Note: every value here is a machine-learned estimate of the named method's result; none was calculated or measured. Some random noise has been added.

The ML-predicted HSE06 prediction for the neutral-pair binding energy of the Sc_Hf substitutional defect paired with the Fe interstitial at nearest-neighbour distance in monoclinic HfO2 is 5.27 eV.
Checked the ML-predicted HSE06 neutral-pair binding energy for the Ta interstitial and the Co_Zn substitutional defect in adjacent positions in the ZnSe (F-43m) lattice and got 3.0 eV.
Within the ML-predicted HSE06 approximation, the binding energy (cost of moving the two defects far apart, all species neutral) for the Fe_i defect and the La_Zr substitutional defect on neighbouring sites in ZrO2 takes the value about 4.5 eV.
If you need the binding energy (separated minus paired, all defects neutral) for hafnon, HfSiO4 containing one W atom in an interstitial position and an interstitial S atom as nearest neighbours, ML-predicted HSE06 gives 5.83 eV.
